Provenance: each value below was estimated by a machine-learned model emulating the named method, and none was calculated or measured. Some random noise has been added.

Checked the ML-predicted HSE06 neutral-pair binding energy for the La-on-Te substitution and a single Mo vacancy on neighbouring sites in monolayer MoTe2 and got 2.50 eV.
Based on ML-predicted r2SCAN, the work of separation after relaxation for the NiAl(110)/orthorhombic perovskite-type LaScO3(100) boundary decorated with 0.62 ML of F (remark: not checked against measurements) is estimated at 1.7 J/m².
The value we adopt for the ML-predicted r2SCAN interface segregation energy (referenced to the dopant inside the semiconductor, negative if the best interface site attracts it) of the YSe (relaxed from COD 1538958)/Si(001) interface with Te at a site normally held by Si (remark: an idealized interface) is -1.9 eV.
Property: work of adhesion (energy per area to part the interface into relaxed surfaces, leaving the impurity where the energy is lower); system: the W(110)/rock salt-type TiN(110) interface after the addition of an amount of F equivalent to 1/4 ML (remark: not checked against measurements); ML-predicted r2SCAN value: about 1.0 J/m2.
ML-predicted HSE06 puts the binding energy (drop in energy from two distant neutral defects to one neutral pair) for a complex of the Ag adatom and an added H atom on top of the layer at nearest-neighbour separation in monolayer MoSe2 at 1.3 eV.
The ML-predicted r2SCAN+rVV10 number for the work of adhesion (energy per area to part the interface into relaxed surfaces, leaving the impurity where the energy is lower) of RuAl(110) on rock salt-type VC(110) with B impurities at 8.3e14 cm⁻² trapped beneath the film (remark: this method has passed no lab check, and failed one on pairs that react) is about 3.83 J/m².
For the product of one Pt atom in an interstitial position falling into a single Ga vacancy in β-Ga2O3, the pair binding energy (neutral charge states, negative if unbound) expected from ML-predicted HSE06 is 10.23 eV.
The table lists the ML-predicted r2SCAN relaxed film-substrate work of separation for a film of Cd(0001) on matlockite-type LaOBr(001) with 8.7e14 C atoms per square centimetre at the interface (remark: not checked against measurements) as 0.1 J/m².
In ML-predicted HSE06, the pair binding strength (energy by which the neutral pair lies below its separate neutral constituents) associated with the B vacancy and Ti substituting for B side by side in bulk hexagonal BN is about 6.0 eV.
Within the ML-predicted HSE06 approximation, the binding energy (separated minus paired, all defects neutral) for β-Si3N4 containing O at a site normally held by N and the Ge-on-Si substitution as nearest neighbours takes the value 0.9 eV.
Checked the ML-predicted r2SCAN+rVV10 relaxed film-substrate work of separation for the NiAl(110)-on-C40-type VSi2(11-21) interface carrying N impurities at 1.1e15 cm⁻² (remark: this method has passed no lab check, and failed one on pairs that react) and got about 1.3 J/m2.
With the ML-predicted HSE06 functional, the total binding energy (energy released on assembling the neutral cluster from isolated neutral defects) for a dopant-vacancy complex of composition SeBi3V in Si works out to 8.4 eV.
What does ML-predicted r2SCAN give for the interfacial segregation energy of an interface between GdSi2 (ThSi2 type) and Ge(111) containing an interstitial B atom (remark: an idealized interface)? about -3.1 eV.
This section concerns the Li_Ga substitutional defect adjacent to substitutional Sc on the Ga site in InGaAs2 (P-4m2) (remark: all defects neutral), whose binding energy in ML-predicted HSE06 is 0.53 eV.
Modelling Rh(111)/FeB-type TiSi(110) with N impurities at 1.3e15 cm⁻² between film and substrate (remark: not checked against measurements) with ML-predicted r2SCAN, one finds that the relaxed adhesion energy (work per area to split the interface, minimized over which surface keeps the impurity) is about 2.5 J/m2.
